Machine-learning estimates for materials that may not exist (not simulated directly).

ML-RPBE run on As2Te3(100) surface (space group Cmc2_1) finished: H adsorption energy (RPBE) = 0.81 eV
ML-RPBE run on NiVCr(010) surface (space group I222) finished: C adsorption energy (RPBE) = 0.94 eV
ML-RPBE run on Mg5In(021) surface (space group Cmcm) finished: C adsorption energy (RPBE) = 3.15 eV
ML-RPBE run on Na2SrGa4Si4 (space group I4/mmm), (001) surface finished: ΔE_ads(OH) at the RPBE level = -0.60 eV
ML-RPBE run on Zr2CuCo5(411) surface (space group Im-3m) finished: H adsorption energy (RPBE) = -0.73 eV
ML-RPBE run on AgB2Te4(0001) surface (space group R-3m) finished: ΔE_ads(CO) at the RPBE level = 0.00 eV
ML-RPBE run on Zr10Ti8Mn2Be3(10-19) surface (space group P-3m1) finished: H adsorption energy (RPBE) = -0.99 eV
ML-r2SCAN run on Mg2FePb4(111) surface (space group Fd-3m) finished: r²SCAN adsorption energy of S = -1.47 eV
an ML model of the study of adsorption in HSE06 (starting from r²SCAN's structures) run on Ti5Ge4(001) surface (space group Pnma) finished: hybrid-DFT (HSE06) adsorption energy for *H = -1.00 eV
an ML model of the study of adsorption in HSE06+D4 (starting from r²SCAN+rVV10's structures) run on Rb4As2S5(010) surface (space group Cc) finished: energy of adsorption of hydrogen from D4-corrected HSE06 = 0.48 eV
ML-r2SCAN run on Mg4CuGe(011) surface (space group Immm) finished: r²SCAN adsorption energy of O = -1.82 eV
ML-r2SCAN run on YIrSn3(131) surface (space group Cmmm) finished: r²SCAN adsorption energy of N = -0.38 eV